Estimates, from a fitted model

# ML-estimated atomic volume Ω [Å³]; ML-estimated formation enthalpy [eV/atom]
PuAl4Ni is 17.19, -0.51
U2Ta2Al2InPt16 is 16.39, -0.72
U4Ge3 is 22.5, -0.44
UKF5 is 15.67, -3.79
U2Pt14B is 16.02, -0.41
Rb4S9Th9 is 27.1, -1.73
U2V2NiH24O24 is 9.91, -1.52
LiNpCl5 (P21/c) is 24.2, -2.12
Na3UO3F3 is 13.94, -3.04
ThOs2H2CO8 is 11.51, -1.71
ThAgTm is 26.8, -0.18
Cs3Pu2Zr2Tl9 is 31.9, -0.23
CsUSClO5 is 20.5, -2.39
SrTh2Te5 is 32.5, -1.57
CaPo (calcium polonide) is 34.6, -1.58
KTh2P3S12 is 25.3, -1.15